Rough figures, taken from calculations and perturbed at random

crystal & space group & case & theory & remark & result \\
\hline
quartz (silica) & P3$_{2}$21, no. 154 & Zr$_{Si}$-Va$_{Si}$ pair & approximate hybrid DFT (HSE06) & Zr_Si–v_Si can rearrange into a lower defect & ε(0/−1) − E$_{v}$ 2.63 eV \\
hafnium oxide (HfO$_{2}$) & Pca2$_{1}$, no. 29 & Sr$_{Hf}$-H$_{i}$ pair & approximate hybrid DFT (HSE06) & - & ε(−1/−3) − E$_{v}$ 4.25 eV \\
boron nitride (BN) & F$\bar{4}$3m, no. 216 & C$_{N}$-Va$_{N}$ pair & approximate hybrid DFT (HSE06) & C_N–v_N can rearrange into a lower defect & ε(−1/−2) − E$_{v}$ 5.09 eV \\
sinoite (disilicon dinitride oxide) & - & Va$_{O}$-H$_{i}$ pair & approximate hybrid DFT (HSE06) & the host may rearrange around v_O–H_i(-3); at or just beyond a band edge in HSE06 & ε(−2/−3) − E$_{v}$ 6.8 eV \\
4H-silicon carbide & P6$_{3}$mc, no. 186 & As$_{Si}$-Cl$_{C}$ pair & approximate hybrid DFT (HSE06) & - & ε(0/−1) − E$_{v}$ 2.78 eV \\
bixbyite yttrium oxide & - & N$_{O}$ center & approximate hybrid DFT (HSE06) & - & ε(+4/+2) − E$_{v}$ 1.19 eV \\
monoclinic gallium oxide & - & C$_{O}$-Li$_{i}$ pair & approximate hybrid DFT (HSE06) & - & ε(+1/−1) − E$_{v}$ 2.98 eV \\
zinc-blende GaP & F-43m & Cd on Ga's site next to O on P's site & approximate hybrid DFT (HSE06) & - & ε(0/−2) − E$_{v}$ 1.78 eV \\
HfZrO4 & Pc & La on Hf's site next to Y on Hf's site, an ordered alloy & approximate hybrid DFT (HSE06) & - & ε(0/−2) − E$_{v}$ 1.18 eV \\
germanium-I & - & In$_{Ge}$-Va$_{Ge}$ pair & approximate hybrid DFT (HSE06) & - & ε(−2/−3) − E$_{v}$ 0.68 eV \\
alpha-alumina & - & Hf$_{Al}$-Va$_{O}$ pair & approximate hybrid DFT (HSE06) & - & ε(0/−1) − E$_{v}$ 6.84 eV \\
zinc-blende Si$_{0.5}$Ge$_{0.5}$ & F$\bar{4}$3m, no. 216 & Sb$_{Si}$-Va$_{Si}$ pair, chemically ordered alloy & approximate hybrid DFT (HSE06) & Sb_Si–v_Si(0) can rearrange into a lower defect; Sb_Si–v_Si(-1) can rearrange into a lower defect; Sb_Si–v_Si can rearrange into a lower defect & ε(0/−1) − E$_{v}$ 0.35 eV \\